Approximate values: calculated results with some random noise added.

Q: What is the approximate hybrid DFT (HSE06) valence band offset Ev(AlN) − Ev(GaN) for the AlN/GaN(0001) heterojunction? A: about -0.5 eV.
If approximate hybrid DFT (HSE06) is used for an In vacancy complexed with a N-on-O substitution in cubic indium oxide, the resulting metastable (+2/+1) charge transition level above the VBM is about 2.6 eV.
In approximate DFT (r2SCAN), the upper-bound estimate of the (1 0 0) in-plane migration energy barrier associated with Hf-vacancy-assisted migration of Hf-site Mg in monoclinic HfO2 (hafnium oxide) (P21/c, No. 14, monoclinic, q = -6) (remark: The guest and the vacancy have formal charges of one sign, so they may repel, and be kept together only by the definition) is 2.23 eV.
We consider Cr hopping between interstitial positions in cubic In2O3 (indium oxide) (Ia-3, No. 206, bixbyite, q = +3, unpaired electrons: 3) (remark: r2SCAN's barrier changed by -0.30 eV from the smaller supercell to the larger, so it may not be converged in the cell's size), for which the approximate DFT (r2SCAN) E_mig for 3D diffusion is 1.72 eV.
The approximate r²SCAN+rVV10 with HSE06 band edges value of the Schottky barrier Φp for Nb2O5 (100) contacted by In (101) (remark: this method failed a lab check: a barrier's change between two metals on one substrate) is 3.42 eV.
Approximate r²SCAN+rVV10 with HSE06 band edges conduction band offset Ec(MoSSe) − Ec(GaGeTe) for a vertical MoSSe/GaGeTe heterostructure of monolayers: 0.2 eV.
The Schottky barrier Φp that approximate r²SCAN+rVV10 with HSE06 band edges assigns to Bi2O2Se (103) contacted by Cs (110) (remark: this method failed a lab check: a barrier's change between two metals on one substrate) is about 1.82 eV.
The approximate DFT (r2SCAN) value of the bulk-to-interface segregation energy ΔE_seg (Si0.25Ge0.75 bulk reference) for Br as an interstitial at the interface of Ge on Si0.25Ge0.75(001) (1.59×10¹⁴ per cm²) (remark: the alloy is an ordered stand-in) is about -0.11 eV.
Our approximate DFT (r2SCAN) estimate of the lowest total energy found for defects 4.5 Å apart minus that of the nearest pair in the +1 charge state for Al on Ga's site next to C on Ga's site in wurtzite GaN (P63mc) is 0.32 eV.
The approximate hybrid DFT (HSE06) functional places the binding energy for neutral pair from neutral constituents (energy cost of separating the pair) for N on C's site next to P on C's site in 4H-SiC (P63mc) at about 0.4 eV.
When Tl in place of Ge or Si at the interface of Si0.75Ge0.25 on Si(110) (1.19×10¹⁴ per cm²) (remark: the alloy is an ordered stand-in) is treated with approximate DFT (r2SCAN), the bulk-to-interface segregation energy ΔE_seg (Si0.75Ge0.25 bulk reference) is about 0.03 eV.
